AuZn₂GaS₄ (space group I-42m) by ML-r2SCAN -> first-moment Debye temperature 384 K